{"compound": "Au₄Pt₄Ag₄Al₃Be₁₂", "space_group": "#156", "method": "ML-r²SCAN", "imaginary part of the relative permittivity at 633 nm": 12.4}
{"compound": "Ca₆MnAlB₆O₁₈", "space_group": "#2", "method": "ML-r2SCAN+U", "bulk modulus −V(∂P/∂V) [GPa]": 113}
{"compound": "SnCoMnSc₂SO₁₀", "space_group": "#146", "system": "at T = 300 K", "method": "ML-r2SCAN+U", "Λ_median of heat-carrying phonons [nm]": 37}
{"compound": "SbAsO2Cl6", "space_group": "P21/c", "method": "ML-r2SCAN+rVV10", "effective hole mass along the crystallographic c axis [m₀]": 11.1}
{"compound": "InSb₃RuAuSe₂S₈", "space_group": "#166", "method": "ML-r2SCAN+rVV10", "cohesive energy (E_coh) [eV/atom]": 3.49}
{"compound": "Na4Co2O5", "space_group": "P21/c", "method": "ML-r2SCAN+U", "effective mass of electrons along the crystallographic c axis [m₀]": 16.0}
{"compound": "LiBe₅NO₂F₁₂", "space_group": "#1", "method": "ML-r²SCAN", "bulk modulus −V(∂P/∂V) [GPa]": 18}
{"compound": "C10H9N3O2S", "space_group": "P-1", "method": "ML-r²SCAN", "r2SCAN E_g w/o SOC [eV]": 2.72}